## indium(III) fluoride (No. 227), (210)-oriented surface
ML-r²SCAN results
surface energy: 0.67 J/m²

## Au4InLa (No. 216), (100)-oriented surface
ML-r²SCAN results
surface energy: 0.93 J/m²

## Co2Fe3Ir3Mn28 (No. 10), (100)-oriented surface
ML-r²SCAN results
surface energy: 1.94 J/m²

## GeS2Y3 (No. 71), (105)-oriented surface
ML-r²SCAN results
surface energy: 0.85 J/m²

## LiRh2Y2 (No. 127), (201)-oriented surface
ML-r²SCAN results
surface energy: 1.15 J/m²

## Bi4F9N (No. 62), (100)-oriented surface
ML-r²SCAN results
surface energy: 0.34 J/m²

## GeSbSe25Th7Tl14 (No. 2), (010)-oriented surface
ML-r²SCAN+rVV10 results
surface energy: 0.32 J/m²

## Ag2LiO4V (No. 13), (310)-oriented surface
ML-r²SCAN results
surface energy: 0.52 J/m²